Machine-learning estimates, not calculations

compound; space group; case; functional; remark; result
fluorite-type calcium fluoride; -; Co hopping between interstitial positions, q = 0; ML-estimated r2SCAN meta-GGA; -; migration barrier 0.98 eV
Si2N2O; Cmc21; Al on Si's site next to Hf on Si's site; ML-estimated HSE06 hybrid DFT; shallow levels aren't counted; transition level ε(−3/−1) measured from the VBM 6.45 eV
aluminum nitride (AlN); -; pair made of a Li dopant on an Al site and a K interstitial defect (Li(Al)–K(i)); ML-estimated HSE06 hybrid DFT; -; binding energy of the complex for Li(Al) (q = 0) + K(i) (q = +1) ⇌ (Li(Al)–K(i)) (q = +1) (> 0 is attractive) 0.95 eV
C; Fd-3m; Be on C's site next to interstitial N; ML-predicted HSE06 hybrid DFT; -; binding energy of the complex for neutral pair from neutral constituents (> 0 is attractive) 4.82 eV
2H-tungsten diselenide; P63/mmc; pair made of a Mo dopant on a W site and a Sr dopant on a W site (Mo(W)–Sr(W)); ML-predicted HSE06 hybrid DFT; -; binding energy of the complex for Fermi level at the conduction band minimum (> 0 is attractive) -0.11 eV
wurtzite BeO; P63mc; P on Be's site next to a vacancy of O; ML-HSE06 hybrid DFT; -; binding energy of the complex for P(Be) (q = +1) + V(O) (q = 0) ⇌ (P(Be)–V(O)) (q = +1) (> 0 is attractive) 2.02 eV
zircon-type ZrSiO4; -; Cd hopping between interstitial positions, q = 0; estimated HSE06 hybrid DFT; -; migration barrier 0.29 eV
antiferrodistortive strontium titanate; -; pair made of a Fe dopant on a Ti site and a Fe dopant on a Ti site (Fe(Ti)–Fe(Ti)); ML-HSE06 hybrid DFT; -; binding energy of the complex for Fe(Ti) (q = -2) + Fe(Ti) (q = -1) ⇌ (Fe(Ti)–Fe(Ti)) (q = -3) (> 0 is attractive) -0.11 eV
wurtzite ZnO; P63mc; Mg on Zn's site next to interstitial C; ML-estimated HSE06 hybrid DFT; -; binding energy of the complex for Mg(Zn) (q = 0) + C(i) (q = +2) ⇌ (Mg(Zn)–C(i)) (q = +2) (> 0 is attractive) 0.07 eV
baddeleyite-type hafnium oxide; -; pair made of a Br dopant on an O site and a F interstitial defect (Br(O)–F(i)); ML-predicted HSE06 hybrid DFT; -; binding energy of the complex for Br(O) (q = +2) + F(i) (q = 0) ⇌ (Br(O)–F(i)) (q = +2) (> 0 is attractive) 1.73 eV
4H-silicon carbide; -; pair made of a Mo dopant on a Si site and a vanadium dopant on a Si site; estimated HSE06 hybrid DFT; -; binding energy of the complex for Mo(Si) (q = 0) + vanadium(Si) (q = 0) ⇌ (Mo(Si)–vanadium(Si)) (q = 0) (> 0 is attractive) 0.5 eV
germanium (Ge); -; pair made of a substitutional Re impurity and a substitutional Te impurity (Re(Ge)–Te(Ge)); ML-estimated HSE06 hybrid DFT; -; binding energy of the complex for Fermi level at the conduction band minimum (> 0 is attractive) 0.87 eV